## Ag₂CuP (100) surface [I4/mmm]
ML-RPBE results
adsorption energy of CO calculated with the RPBE functional: -0.30 eV

## In (111) surface [Fm-3m]
ML-RPBE results
E_ad of H using RPBE: 0.59 eV